A fitted model's guesses for real and hypothetical materials (not simulated directly):

crystal & symmetry & system & method & remark & result \\
\hline
MgZn3Te3O & Cm, No. 8 & - & ML-r²SCAN & - & isotope-pure κ_ph at room temperature, averaged over directions (BTE, r2SCAN) 5 W/(m K) \\
TiPa6Si6 & P6/mmm & - & ML-r²SCAN & - & unscreened plasma frequency 2.3 eV \\
monolayer InSe on Ca2N & - & - & ML-r2SCAN+rVV10 & - & unrelaxed work of adhesion 2.4 J/m^2 \\
C15B12N2O3 & Pca21, No. 29 & - & ML-r2SCAN+rVV10 & - & m_h 0.8 m0 \\
Ta4NbCo & C2/m & - & ML-r²SCAN & - & shear modulus μ 76 GPa \\
(20-21)-oriented In2W2N3 surface & P-6m2, No. 187 & - & ML-r²SCAN & - & work function Φ 4.2 eV \\
La2Hg2O5 & Pna21, No. 33 & - & ML-r2SCAN and HSE06 & - & high-frequency dielectric constant ε_∞ 4.4 \\
C40-structured TaSi2(0001)–TiN(001) interface & - & - & ML-r2SCAN+rVV10 & this method failed a lab check & ideal work of separation (W_sep) 2.4 J/m^2 \\
Cs2AsPO5 & P1, No. 1 & point defect O_i & ML-r2SCAN with HSE06 band edges & further charges may be stable & donor level (+/0) above E_v 1.1 eV \\
columbite-type ZnV2O6 & - & point defect C_O, in the growth that favours it most & ML-r2SCAN with HSE06 band edges & further charges may be stable & formation energy (E_F = E_g/2) 3.7 eV \\
a-Fe69Hf8B23 (at.%) & - & - & ML-r²SCAN & a learned potential made the glass & dens. 8.3 g/cm³ \\
CaMg(O2)2 & C2 & (30-1) surface, from the bulk band edges & ML-HSE06 & - & IP 6.3 eV \\